Estimates for ideal, clean interfaces

## MgTe (11-20) [P6_3mc]/PtS (101) [P4_2/mmc] interface
surrogate r2SCAN+rVV10 results
work of separation W_sep: 0.7 J m⁻²